Learned estimates of DFT results for known or invented materials

[ML-r2SCAN+rVV10] ordered PBr2.5I0.5 (No. 1), (01-1) slab: surface energy γ = 0.1 J m-2
[ML-r2SCAN+rVV10] ordered In0.5Ga0.5As (No. 115), (001) slab: surface energy γ = 0.9 J m-2
[ML-HSE06+SOC] junction between In0.0625Ga0.9375As0.0625Sb0.9375 and In0.0625Ga0.9375P0.0625Sb0.9375 on a (001) GaAs substrate (remark: this method failed a lab check): VBO (first layer relative to the second layer) = 0.0 eV
[an ML model of an optimally tuned hybrid with spin-orbit coupling] KMnV5CrS12 (P-1): predicted band gap = 1.0 eV
[ML-r2SCAN] KBS (No. 63): predicted band gap = 0.9 eV
[ML-r2SCAN] MnRuAs2 (No. 31): bulk modulus = 121 GPa
[ML-r2SCAN+rVV10] barium(110)/VSi-terminated trivanadium silicide (001) (remark: this method failed a lab check): W_sep = 1.9 J m-2
[ML-r2SCAN+rVV10 with HSE06 band edges] P4/nmm BaHI(001) on Aea2 Si2CN4(100): VBO (film relative to the substrate) = 1.1 eV
[ML-PBEsol] S3WSe3 (No. 63), (001) slab: surface energy γ = 0.1 J m-2
[ML-PBEsol] BaCu2Ga (No. 59): room-temperature resistivity = 28 uOhm cm
[ML-r2SCAN+rVV10 with HSE06 band edges] Pm-3m FeRh(110) on R-3m Sb2Te3(0001) (remark: this method failed a lab check): n-type SBH = -0.2 eV
[ML-r2SCAN] BaMnB2Sb2Se8 (No. 12): m_h = 1.6 mₑ
[ML-r2SCAN+U] Ag4Fe5Ti2O12 (No. 4): formation energy from the elements = -1.7 eV per atom
[ML-r2SCAN] Mg2BiSbPd2Pt2 (No. 119), (101) slab: surface energy γ = 0.8 J m-2
[ML-r2SCAN] Ba6Ca5HgN7F5 (Pbcm): m_h = 2.9 mₑ
[ML-r2SCAN+rVV10] La2YScS6 (No. 14), 300 K: lattice contribution to thermal conductivity in the isotopically pure limit = 1.7 W/mK
[ML-r2SCAN] amorphous Ge78B18Bi4 oxide (remark: a learned potential made the glass): ε_s = 5.7
[ML-r2SCAN] IrGa/InGaP2(001) stack: interfacial energy σ = 0.6 J m-2
[ML-r2SCAN with hybrid band edges] amorphous Si0.8Ta0.2O2.1 on 3C-SiC (remark: a learned potential made the glass; this method failed a lab check): CBO (insulator relative to the semiconductor) = 2.7 eV
[ML-r2SCAN+rVV10] tetragonal tin(110)/tetragonal CuAu(001) interface (remark: this method failed a lab check): W_sep = 2.5 J m-2
[ML-r2SCAN+rVV10] D022 NbGa3(101)/hexagonal molybdenum disulfide (0001) interface, fit 2 (remark: this method failed a lab check): W_sep = 0.8 J m-2
[ML-r2SCAN+rVV10] Sr3ScSb3 (No. 161): elastic shear modulus = 23 GPa
[an ML model of an optimally tuned hybrid with spin-orbit coupling] LiAgNiGeO4 (No. 7): predicted band gap = 3.3 eV
[ML-r2SCAN+rVV10 with HSE06 band edges] Ca4Sb2O (No. 139), scandium-for-calcium substitution (Sc_Ca), under the most favorable growth conditions for the defect (remark: further charges may be stable): formation energy for E_F in the middle of the band gap = -0.1 eV